Surrogate-model predictions

Within ML-r²SCAN+rVV10, PdCu3(100) [Pm-3m]/SiO2(001) [P41212] (remark: this method failed a lab check: work of separation) is found to have a separation work of 1.69 J/m².
Within ML-r²SCAN+rVV10, LuRh2(100) [Fd-3m]/HfSi(110) [Pnma] is found to have a separation work of 3.78 J/m².
Within ML-r²SCAN+rVV10, Cd(0001)/baddeleyite-structured ZrO2(−111) (remark: this method failed a lab check: a work of adhesion's change between two substrates) is found to have an ideal work of separation (W_sep) of 0.55 J/m².
Ibam Ti6Ge5(110) on Fm-3m Mg2Ge(111) was studied in ML-r²SCAN+rVV10 (remark: this method failed a lab check: work of separation), where its separation work equals 1.3 J/m².
Within ML-r²SCAN+rVV10, PdGa(110) [P213]/GeAsSe(001) [Pnna] (remark: this method failed a lab check: work of separation) is found to have a separation work of 0.88 J/m².
Pm-3m Pd3Sn(111) on Fm-3m Cu(111) was studied in ML-r²SCAN+rVV10, where its separation work equals 2.97 J/m².
Within ML-r²SCAN+rVV10, Pm-3m ScRh3(110) on P63/mmc WSe2(0001) (remark: this method failed a lab check: work of separation) is found to have a separation work of 1.23 J/m².
Within ML-r²SCAN+rVV10, P63/mmc Zr(10-11) on I-42m Cu2CdSnTe4(001) (remark: this method failed a lab check: work of separation) is found to have a separation work of 2.51 J/m².
SnSe2(0001) [P-3m1]/ZnSnO3(11-20) [R3c] was studied in ML-r²SCAN+rVV10, where its separation work equals 0.27 J/m².
Within ML-r²SCAN+rVV10, Pm-3m SrTl(111) on Pm-3m Ni3Ge(110) is found to have a separation work of 2.48 J/m².
In(001) [I4/mmm]/MgCu2(110) [Fd-3m] was studied in ML-r²SCAN+rVV10, where its separation work equals 2.22 J/m².
BaHBr(001) [P4/nmm]/HfO2(100) [Pca21] was studied in ML-r²SCAN+rVV10, where its separation work equals 0.35 J/m².
Nb3Ge(111) [Pm-3n]/TiSi(001) [Pnma] was studied in ML-r²SCAN+rVV10, where its separation work equals 3.84 J/m².
YB2(10-11) [P6/mmm]/Na2Se(111) [Fm-3m] was studied in ML-r²SCAN+rVV10 (remark: this method failed a lab check: work of separation), where its separation work equals 0.66 J/m².
PtAl(110) [P213]/Nb5Se4(110) [I4/m] was studied in ML-r²SCAN+rVV10, where its separation work equals 1.6 J/m².
Pd4S(001) [P-421c]/NbC(100) [Fm-3m] was studied in ML-r²SCAN+rVV10, where its separation work equals 2.83 J/m².
Within ML-r²SCAN+rVV10, Fe2O3(0001) [R-3c]/Ba2TiSi2O8(100) [P4bm] is found to have a separation work of 1.31 J/m².
Within ML-r²SCAN+rVV10, Pt(111) on LiYF4(112) (scheelite structure) (remark: this method failed a lab check: a work of adhesion's change between two substrates) is found to have an ideal work of separation (W_sep) of 0.52 J/m².
Within ML-r²SCAN+rVV10, Sr(001)/InTaO4(010) (remark: this method failed a lab check: a work of adhesion's change between two substrates) is found to have an ideal work of separation (W_sep) of 2.23 J/m².
Ibam V6Si5(011) on I-42d AgInSe2(101) was studied in ML-r²SCAN+rVV10 (remark: this method failed a lab check: work of separation), where its separation work equals 1.8 J/m².
Within ML-r²SCAN+rVV10, TiSi(110) [Pnma]/Mg(10-11) [P63/mmc] is found to have a separation work of 1.78 J/m².
TaN(10-10) [P-62m]/LuTaO4(010) [P2/c] was studied in ML-r²SCAN+rVV10 (remark: this method failed a lab check: work of separation), where its separation work equals 1.96 J/m².
Within ML-r²SCAN+rVV10, P-3m1 SiTe2(01-11) on I4/mmm Gd2BiO2(101) is found to have a separation work of 0.91 J/m².
Pm-3m ScRh3(100) on I41/a SrMoO4(101) was studied in ML-r²SCAN+rVV10 (remark: this method failed a lab check: work of separation), where its separation work equals 0.99 J/m².